Surrogate-model predictions.

NbC/AlAs(001) stack / ML-r2SCAN / interfacial energy σ 1.1 J/m2
Hf/BP(110) stack / ML-r2SCAN / interfacial energy σ -0.5 J/m2
ErH2/AlAs(001) stack / ML-r2SCAN / interfacial energy σ 0.1 J/m2
Hf5Ge3/β-Ga2O3(010) stack / ML-r2SCAN / interfacial energy σ -1.0 J/m2
Ni/AlGaN2(10-10) stack / ML-r2SCAN / interfacial energy σ 2.3 J/m2
ErAs/BeTe(001) stack / ML-r2SCAN / interfacial energy σ 0.4 J/m2
V/Ge(001) stack / ML-r2SCAN / interfacial energy σ 0.4 J/m2
ScPt/β-Ga2O3(100) stack / ML-r2SCAN / interfacial energy σ -3.2 J/m2
ErH2/GaSb(001) stack / ML-r2SCAN / interfacial energy σ 0.2 J/m2
WNi4/AlSb(110) stack / ML-r2SCAN / interfacial energy σ 0.5 J/m2
Ni2In/H-terminated diamond(001) stack / ML-r2SCAN / interfacial energy σ 0.9 J/m2
MoAl5/GaP(110) stack / ML-r2SCAN / interfacial energy σ 1.1 J/m2
CoAl on Cd2SeTe(001) / ML-r2SCAN / interfacial energy σ 1.2 J/m2
PtTe/BeTe(001) stack / ML-r2SCAN / interfacial energy σ 0.6 J/m2
IrO2 on ZnTe(001) / ML-r2SCAN / interfacial energy σ -0.8 J/m2
NbSn2/Ge(001) stack / ML-r2SCAN / interfacial energy σ 0.9 J/m2
Ni5Ga3/Ge(110) stack / ML-r2SCAN / interfacial energy σ 0.8 J/m2
Hf3Rh5/O-terminated diamond(001) stack / ML-r2SCAN / interfacial energy σ -3.5 J/m2
V2C/InAs(001) stack / ML-r2SCAN / interfacial energy σ 1.3 J/m2
Y on BeTe(001) / ML-r2SCAN / interfacial energy σ -1.6 J/m2
Fe on BAs(001) / ML-r2SCAN / interfacial energy σ 3.4 J/m2
ErAs/c-BN(110) stack / ML-r2SCAN / interfacial energy σ 3.3 J/m2
RhPb/diamond(001) stack / ML-r2SCAN / interfacial energy σ 4.4 J/m2
Hf3Rh5/O-terminated diamond(111) stack / ML-r2SCAN / interfacial energy σ -4.6 J/m2